ML-DFT (r2SCAN) predicts that CaCoGaGe$_{2}$ (100) (I4mm, No. 107) has a surface energy per unit area of 0.93 J m⁻².